Machine-learning estimates for materials that may not exist (not first-principles results)

| Crystal | Functional | Remark | Work of separation W_sep [J/m^2] |
|---|---|---|---|
| double-layer VSe | ML-r2SCAN+rVV10 | this method failed a lab check | 0.378 |
| double-layer Mn2NiSe4 | ML-r2SCAN+rVV10 | this method failed a lab check | 0.471 |
| double-layer YI3 | ML-r2SCAN+rVV10 | this method failed a lab check | 0.171 |
| double-layer PtNCl | ML-r2SCAN+rVV10 | this method failed a lab check | 0.280 |
| double-layer CuC2S2O6F6 | ML-r2SCAN+rVV10 | this method failed a lab check | 0.162 |
| double-layer NbTe2I | ML-r2SCAN+rVV10 | this method failed a lab check | 0.280 |
| double-layer NiAl2Te4 | ML-r2SCAN+rVV10 | this method failed a lab check | 0.261 |
| double-layer NbOsTe4 | ML-r2SCAN+rVV10 | this method failed a lab check | 0.374 |